Provenance: each value below was estimated by a machine-learned model emulating the named method, and none was calculated or measured. Some random noise has been added.

ML-estimated r2SCAN segregation energy (dopant energy at the best interface site minus that inside the semiconductor) for Zr at an interstitial site at an interface site in the amorphous HfO1.22N0.52/SiGe(001) stack (remark: an idealized interface; a learned potential made the glass): -3.5 eV.
Applied to the O_i defect at the Ge(001) face beneath a layer of Bi (arsenic type) (remark: an idealized interface), ML-estimated r2SCAN gives the best-site segregation energy as -0.22 eV.
Using ML-estimated r2SCAN, we find that the dopant segregation energy for C at an interstitial site at the plane of contact between amorphous Y0.8Ta0.2O1.7 and SiGe3(001) (remark: an idealized interface; a learned potential made the glass) is about -0.05 eV.
With ML-estimated r2SCAN, the solute segregation energy (energy with the dopant at its preferred interface site less that with it in the semiconductor) for the GdSi2 (ThSi2 type)/Ge(111) interface with the Si_Ge substitutional defect (remark: an idealized interface) is 0.1 eV.
At the ML-estimated r2SCAN level, the bulk-to-interface transfer energy (dopant energy at the best interface site minus that in the semiconductor) for the Sb_Si substitutional defect at the interface of Si(111) with an overlayer of YGe (CrB type) (remark: an idealized interface) is -1.1 eV.
For the Cu_i defect at the interface of Si(110) with an overlayer of Nb (remark: an idealized interface), ML-estimated r2SCAN gives the best-site segregation energy as about -1.9 eV.
